* glassy (Ga₂O₃)₀.₆₁(Al₂O₃)₀.₃₂(Sc₂O₃)₀.₀₇: ML-HSE (remark: a learned potential made the glass) predicted bandgap with tail states 4.5 eV
* glassy Ge₂₉As₂₇S₆O₃₈: ML-HSE (remark: a learned potential made the glass) predicted bandgap without tail states 2.5 eV
* glassy Ga₂₈Ge₅₅Se₁₇: ML-r2SCAN+D3 (remark: a learned potential made the glass) predicted bandgap without tail states 1.5 eV
* amorphous Ga77Se19Te4: ML-r2SCAN+D3 (remark: a learned potential made the glass) predicted bandgap without tail states 1.6 eV
* glassy Si₀.₆Ta₀.₂₂Al₀.₁₈O₁.₇₀₄N₀.₂₁₁: ML-r²SCAN (remark: a learned potential made the glass) predicted bandgap with tail states 3.0 eV
* glassy Sb₂₂Se₆₀S₁₈: ML-HSE (remark: a learned potential made the glass) predicted bandgap without tail states 1.6 eV
* glassy Si₂₈As₁₄Sb₂₀Se₅S₃₃: ML-HSE (remark: a learned potential made the glass) predicted bandgap without tail states 2.0 eV
* glassy Sb₇Se₄₉S₄₄: ML-r2SCAN+D3 (remark: a learned potential made the glass) predicted bandgap without tail states 1.7 eV
* amorphous As52Se48: ML-HSE (remark: a learned potential made the glass) predicted bandgap without tail states 2.1 eV
* amorphous Se70Al16Ti14 oxide: ML-r²SCAN (remark: a learned potential made the glass) predicted bandgap with tail states 2.9 eV
* glassy Ga₁₆Si₁₅Se₆₉: ML-HSE (remark: a learned potential made the glass) predicted bandgap without tail states 2.3 eV
* glassy Si₀.₄₉Sr₀.₄Ta₀.₁₁O₁.₂₄₅N₀.₂₇₃: ML-r²SCAN (remark: a learned potential made the glass) predicted bandgap with tail states 3.3 eV
* glassy (TeO₂)₀.₇₃(SrO)₀.₂₇: ML-HSE (remark: a learned potential made the glass) predicted bandgap with tail states 3.6 eV
* glassy Ge₃₂Si₁₆As₃₄Sb₁₈: ML-HSE (remark: a learned potential made the glass) predicted bandgap without tail states 1.5 eV
* glassy Ti₁₈Si₂₃Te₅₉: ML-r2SCAN+D3 (remark: a learned potential made the glass) predicted bandgap without tail states 1.2 eV
* glassy As₅₈Te₄₂: ML-HSE (remark: a learned potential made the glass) predicted bandgap without tail states 1.4 eV
* glassy (SiO₂)₀.₉₆₄(Sc₂O₃)₀.₀₃₆: ML-HSE (remark: a learned potential made the glass) predicted bandgap with tail states 6.2 eV
* glassy (Al₂O₃)₀.₃₂₅(La₂O₃)₀.₃₀₁(TiO₂)₀.₂₂₈(SiO₂)₀.₁₄₆: ML-HSE (remark: a learned potential made the glass) predicted bandgap with tail states 4.9 eV
* glassy Ti₀.₆₁Si₀.₃₉O₁.₇₁₄N₀.₁₉: ML-r²SCAN (remark: a learned potential made the glass) predicted bandgap with tail states 2.4 eV
* amorphous Si61La29Ti10 oxide: ML-HSE (remark: a learned potential made the glass) predicted bandgap with tail states 5.0 eV
* glassy Si₀.₈₃Ta₀.₁₇O₁.₅₉₅N₀.₃₂₇: ML-r²SCAN (remark: a learned potential made the glass) predicted bandgap with tail states 2.7 eV
* amorphous Mg48Al32Sc20 oxide: ML-r²SCAN (remark: a learned potential made the glass) predicted bandgap with tail states 3.8 eV
* glassy Si₀.₄₉Ti₀.₂₆Al₀.₁₃La₀.₁₂O₁.₁₂N₀.₅₀₃: ML-HSE (remark: a learned potential made the glass) predicted bandgap with tail states 3.3 eV
* glassy Si₃₀As₁₃Te₅₇: ML-HSE (remark: a learned potential made the glass) predicted bandgap without tail states 1.7 eV